Calculated results with some random noise added

formula  system  functional  binding energy (positive if they attract) (Lu_Hf(-1) + Ti_Hf(0) → Lu_Hf–Ti_Hf(-1)) [eV]
monoclinic HfO2  1NN complex of a single Ti atom replacing Hf with Lu occupying one Hf site  approximate HSE06  -0.25